Surrogate-model predictions

Te occupying one O site with Re on the Hf sublattice as its nearest neighbour in ferroelectric orthorhombic HfO2 was studied in estimated HSE06, where its energy gain upon Re_Hf(+3) + Te_O(0) → Re_Hf–Te_O(+3) equals 1.13 eV.